Ca2Sb (I4/mmm), neutral Sb vacancy, Sb-rich | ML-r2SCAN+rVV10 | defect formation energy: 4.2 eV
tetragonal Ir13Co3(110) surface (P4/mmm) | ML-RPBE | DFT (RPBE) adsorption energy for O*: 0.3 eV
GaAs (001) with a PdSn4 overlayer | ML-r²SCAN | γ_int: 0.6 J/m2
Si0.8125Ge0.15625Sn0.03125/Ge on Ge(001) | ML-HSE06+SOC (remark: this method failed a lab check) | conduction band discontinuity ΔEc (positive if higher in the second layer): 0.6 eV
amorphous Sb91Y9 oxynitride with 26% N | ML-HSE (remark: a learned potential made the glass) | estimated band gap including tail states: 2.7 eV
a-Sc0.9Lu0.1O1.5 in contact with single-layer WSe2 | ML-r2SCAN with hybrid band edges (remark: a learned potential made the glass; this method failed a lab check) | conduction band discontinuity (barrier for electrons): 2.1 eV
tetragonal TiTaSi2As2 (P4mm) | ML-r²SCAN | G-modulus: 106 GPa
amorphous In–Se–S (53 at.% In, 31 at.% Se and 16 at.% S) | ML-r2SCAN+rVV10 (remark: a learned potential made the glass) | Young's modulus: 39 GPa
CaCu5-type YCo5 (11-21)/orthorhombic SrN6 (001) junction | ML-r2SCAN+rVV10 (remark: this method failed a lab check) | ideal work of separation: 1.8 J/m2
hexagonal Rh5Pb3(10-12) surface (P6_3/mcm) | ML-GGA-PBEsol | work function Φ: 4.4 eV
AlIrSbO6 (P42nm), (100) surface, from the bulk band edges | ML-HSE | valence band maximum below the vacuum level: 8.0 eV
amorphous In0.62Ga0.17W0.13Zr0.08Ox | ML-r2SCAN+rVV10 (remark: a learned potential made the glass) | dens.: 6.6 g cm⁻³
Be2CoVO6 (P1) | ML-r2SCAN+U and PBEsol+U | static dielectric constant κ: 21
amorphous Zr0.56Si0.29Al0.09Hf0.06Ox | ML-r2SCAN+rVV10 (remark: a learned potential made the glass) | dens.: 4.6 g cm⁻³
Hf2VPt3Mg3 (Pnma) | ML-r²SCAN | estimated electronic band gap: 0.0 eV
amorphous silicon titanium oxynitride (Si0.59Ti0.41O1.021N0.653) | ML-r2SCAN+rVV10 (remark: a learned potential made the glass) | dens.: 3.2 g cm⁻³